Provenance: each value below was estimated by a machine-learned model emulating the named method, and none was calculated or measured. Some random noise has been added.

In the case of Pd (111) deposited over Cr at a dose of 6.9e14 cm^-2 on sinoite-structured Si2N2O (110) (remark: this method failed its lab check), the interfacial work of separation from ML-estimated r2SCAN+rVV10 is 2.8 J m-2.
With exchange and correlation described by ML-estimated r²SCAN, the relaxed separation work for the Cu (111)/rutile-structured MgF2 (100) interface after the addition of 10.7 H atoms per square nanometre (remark: not checked against measurements) is about 0.2 J m-2.
The ML-estimated HSE data give the binding energy for the first-neighbour pair formed by an extra Na atom on the monolayer and one P atom in place of a host Mo atom in MoTe2 monolayer (remark: all defects neutral) as about 1.0 eV.
For the trapping energy (energy released when the neutral cluster binds one more neutral interstitial) for a single Li interstitial held at a vacancy with one In on neighbouring lattice sites in diamond-cubic Ge (Fd-3m), the ML-estimated HSE value is 1.5 eV.
The value we adopt for the ML-estimated HSE association energy (neutral pair from neutral constituents, positive if bound) of Ge_Si–Ag_i in sinoite (disilicon dinitride oxide) is 0.64 eV.
For the Ru (0001)/zircon-structured YVO4 (100) junction incorporating a sheet density of 1.1e15 Mn atoms per cm² (remark: not checked against measurements), the ML-estimated r²SCAN relaxed work of separation is 1.3 J m-2.
Here the defect-pair binding energy (all species neutral, positive for attraction) for a single Au adatom and the V_Se defect on neighbouring sites in MoSe2 monolayer is given by ML-estimated HSE as about 3.1 eV.
With the ML-estimated r²SCAN functional, the relaxed interfacial work of separation for Ti (0001) on rock salt-structured ScN (001) with 4.0 atoms/nm² of N trapped beneath the film (remark: not checked against measurements) works out to about 3.2 J m-2.
The ML-estimated HSE binding energy (positive if they attract) (between neutral defects) for the complex formed by an O-for-Sb substitution and a Mo-for-Ga substitution in zinc-blende gallium(III) antimonide (F$\bar{4}$3m, No. 216) is 1.01 eV.
If ML-estimated r²SCAN is used for substitutional B on the Si site placed at the Cu3Se2-on-Si (110) interface (remark: an idealized interface), the resulting segregation energy per atom (most stable interface position minus a position inside the semiconductor) is about -0.7 eV.
In the case of a Be vacancy next to Ag replacing Be in bromellite (BeO), the binding energy for neutral pair from neutral constituents (isolated defects minus complex) from ML-estimated HSE is 3.0 eV.
The ML-estimated r²SCAN functional places the segregation energy (dopant energy at the best interface site minus that inside the semiconductor) for a single Pt interstitial at the boundary between SiGe (110) and a film of Tm (hcp) (remark: an idealized interface) at -3.0 eV.
The ML-estimated HSE number for the binding energy Eb (neutral pair from neutral constituents, isolated defects minus complex) of the Li_i–C_O pair in baddeleyite (zirconium(IV) oxide) is about 2.8 eV.
Next is the complex formed when an extra Cr atom between lattice sites joins a dopant-vacancy complex of composition In4V in diamond-cubic Ge (Fd-3m), where ML-estimated HSE puts the incremental binding energy (separate cluster and interstitial minus the combined complex, all neutral) at about 1.5 eV.
ML-estimated HSE binding energy (energy released when two neutral defects form a neutral pair) for a vacant S site next to C substituting for Mo in MoS2 monolayer: about 2.31 eV.
Note on Ir (111) in contact with β-YF3-structured YF3 (111) across an interface containing an amount of B equivalent to 1/3 ML (remark: not checked against measurements): relaxed work of separation (impurity left on the energetically preferred surface) with ML-estimated r²SCAN is 0.45 J m-2.
